Surrogate-model predictions for real and hypothetical materials (not simulated directly)

ML-DFT-r2SCAN run on a-Si0.64Al0.28Ge0.08O1.86 (remark: a learned potential made the glass) finished: static relative permittivity = 4.7
ML-DFT-r2SCAN run on amorphous Al57Te23Y20 oxide (remark: a learned potential made the glass) finished: static relative permittivity = 12
ML-DFT-r2SCAN run on a-Bi0.51Al0.4Hf0.09O1.55 (remark: a learned potential made the glass) finished: static relative permittivity = 19
ML-DFT-r2SCAN run on amorphous Si57Ca21B13Ru9 oxide (remark: a learned potential made the glass) finished: static relative permittivity = 6.4
ML-DFT-r2SCAN run on a-Ge0.38Se0.36Si0.14S0.12 (remark: a learned potential made the glass) finished: static relative permittivity = 14
ML-DFT-r2SCAN run on a-La0.66Si0.19Al0.15O1.59 (remark: a learned potential made the glass) finished: static relative permittivity = 19
ML-DFT-r2SCAN run on a-Te0.51S0.29Si0.2 (remark: a learned potential made the glass) finished: static relative permittivity = 14
ML-DFT-r2SCAN run on amorphous Sc83Ga14Sn3 oxide (remark: a learned potential made the glass) finished: static relative permittivity = 19
ML-DFT-r2SCAN run on amorphous gallium silicon oxynitride (Si/(Ga+Si) = 0.04, N/(N+O) = 0.5) (remark: a learned potential made the glass) finished: static relative permittivity = 12
ML-DFT-r2SCAN run on a-Ca0.74Al0.17Y0.09O1.13 (remark: a learned potential made the glass) finished: static relative permittivity = 13
ML-DFT-r2SCAN run on a-Si0.67Li0.18Al0.15O1.66 (remark: a learned potential made the glass) finished: static relative permittivity = 5.0
ML-DFT-r2SCAN run on amorphous silicon magnesium yttrium aluminum oxynitride (Mg/(Si+Mg+Y+Al) = 0.3, Y/(Si+Mg+Y+Al) = 0.13, Al/(Si+Mg+Y+Al) = 0.09, N/(N+O) = 0.2) (remark: a learned potential made the glass) finished: static relative permittivity = 9